Machine-learning estimates, not calculations

When Pt(111) deposited on HfC(001) (rock salt type) is calculated with ML-predicted r2SCAN+rVV10 (remark: this method has passed no lab check, and failed one on pairs that react), the interfacial work of separation is 3.63 J/m^2.

We ran ML-predicted r2SCAN+rVV10 on orthorhombic TlI(111) with a cubic BaSnO₃(110) overlayer and found that its interfacial work of separation is 0.6 J/m^2.